Learned estimates of DFT results for known or invented materials

With ML-r2SCAN, we obtain for a neutral O vacancy defect in Ba3PdGa10O20 [C2/m] (in the oxygen-rich limit) an E_f of 2.63 eV.
Calculations on Sn vacancy (Vac(Sn)) diffusion in Ca4Zr4SnGe7O28 [P1] (ion charge: 2, path: the easiest) with ML-HSE06 on a learned potential's paths yield an activation energy for migration of 2.27 eV.
Calculations on Ba2PdBr6 [Cmce] (at a temperature of 300 K) with ML-r2SCAN yield a lattice contribution to thermal conductivity in the isotopically pure limit of 0.49 W/mK.
With ML-r2SCAN, quasi-harmonic to first order, we obtain for MnTa2Se3 [P-3m1] a r2SCAN-calculated average linear thermal expansivity at T = 300 K of 12.6 ppm/°C.
Calculations on a (010) slab of Y3Mg2Cd [Amm2] with ML-PBEsol yield a WF of 3.51 eV.
Calculations on the (01-12) surface of CaCO3 [P3121] with ML-r2SCAN yield an E_surf of 0.58 J m-2.
With ML-RPBE, we obtain for a (010) slab of TiRuO4 [Cmmm] a RPBE-calculated adsorption energy E_ads for OH of 0.52 eV.
With an ML model of the study of adsorption in HSE06+D4 (starting from r2SCAN's structures), we obtain for a (100) slab of silica (SiO2) [Pnma] a ΔE_H* (HSE06+D4) of 1.65 eV.
Calculations on Mg6Ni6Pd3Rh4 [I4mm] with ML-r2SCAN yield a ΔHf of -0.26 eV/atom.
Calculations on Ca2InNi4Pt2Rh5 [P4/nmm] with ML-r2SCAN yield a ΔHf of -0.28 eV/atom.
Calculations on amorphous Al72Si15Sr13 oxynitride with 12% N with ML-r2SCAN+rVV10 (remark: a learned potential made the glass) yield an energy of formation of -2.95 eV/atom.
Calculations on RaLi2Mg2Ta8In2O20 [P1] with ML-r2SCAN yield a low-frequency dielectric constant of 24.1.
With ML-r2SCAN, we obtain for a (10-12) slab of Ta4SbS3 [P63/mmc] an E_surf of 0.92 J m-2.
Calculations on Rb2CaMnF6 [Fm-3m] with ML-r2SCAN+U and HSE06 yield a low-frequency dielectric constant of 9.5.
With ML-r2SCAN, we obtain for amorphous SiO2/HfO2 with an oxide layer of Ce, at 10.9×10¹⁴ cations/cm² (remark: a learned potential made the glass; this method failed a lab check; the HfO2 is largely crystalline) a change in threshold voltage of -0.486 V.
With ML-r2SCAN+rVV10 with HSE06 band edges, we obtain for tetragonal NbAs(001)/orthorhombic Cs2Se3(110) (remark: this method failed a lab check) a ΦBn of 1.05 eV.
With ML-r2SCAN, we obtain for a-SiO2/a-HfO2 (oxide layer: 75% Cs + 25% Li) (remark: a learned potential made the glass; this method failed a lab check; the HfO2 is largely crystalline) a change in threshold voltage of -2.052 V.
With ML-r2SCAN, we obtain for a neutral Zr vacancy defect in Zr3Al3C5 [P63/mmc] (in the zirconium-rich limit) an E_f of 6.30 eV.
Calculations on amorphous Si60Sr20N20 oxide with ML-r2SCAN (remark: a learned potential made the glass) yield a static relative permittivity of 6.63.
Calculations on tantalum pentoxide (Ta2O5) [P2/m] with ML-HSE06 yield an estimated energy band gap of 4.13 eV.
Calculations on 60.7SiO2-27MgO-12.4Y2O3 glass (mol%) with ML-HSE06 (remark: a learned potential made the glass) yield an estimated band gap including tail states of 5.65 eV.
With ML-r2SCAN+rVV10, we obtain for the interchange of one Sb atom and one S atom in Sb2SSe2 [R3m] (charge: 0) a ΔE for site exchange of a nearby atom pair of 1.70 eV.
With ML-r2SCAN+rVV10, we obtain for SrCa2InP4 [P-1] a shear elastic modulus of 32.5 GPa.
With ML-r2SCAN+rVV10 with HSE06 band edges, we obtain for the orthorhombic SrCO3(101)/cubic KHgF3(100) interface a ΔEv (SrCO3 relative to KHgF3) of -0.05 eV.